Estimated by a model fitted to DFT

With ML-r2SCAN+rVV10, we obtain for a film of Nb₃B₂ (110) on YF₃ (010) (remark: this method failed a lab check: work of separation) a work of interfacial separation of 1.06 J m-2.